According to ML-r2SCAN, Np3N (P-62m) has an E of 149 GPa.
According to ML-r2SCAN, Lu3Pd2Si9 (Immm, No. 71) has an E of 168 GPa.
At the ML-r2SCAN level, Hf3ScReN3 (R-3m, No. 166) shows an E of 368 GPa.
At the ML-r2SCAN level, NaPaAs2 (R-3m) shows an E of 69 GPa.
According to ML-r2SCAN, KNi12Zn8CdAs4 (Pmmm) has an E of 92 GPa.
According to ML-r2SCAN, NbSb3Rh4O16 (Pnna) has an E of 255 GPa.
At the ML-r2SCAN level, La2AlNi3Ru (P4mm, No. 99) shows an E of 70 GPa.
According to ML-PBEsol, KNb13O33 (Pmmm, No. 47) has an E of 83 GPa.